Surrogate-model predictions

ML-HSE run on zinc-blende InP (space group F-43m), As on In's site next to Cd on In's site finished: pair binding energy for neutral defects (positive if bound) = 1.28 eV
ML-estimated HSE run on zircon-type ZrSiO4, S-P pair (S_{O}–P_{Si}) finished: pair binding energy for P_{Si} (q = -1) + S_{O} (q = 0) → (P_{Si}–S_{O}) (q = -1) (positive if bound) = 0.82 eV
surrogate HSE run on periclase (MgO), C-Cd pair (C_{i}–Cd_{Mg}) finished: pair binding energy for EF at midgap (positive if bound) = 0.31 eV
ML-HSE run on zinc-blende GaAs (space group F-43m, no. 216), Sc-Be pair (Sc_{Ga}–Be_{Ga}) finished: pair binding energy for EF at the VBM (positive if bound) = 0.03 eV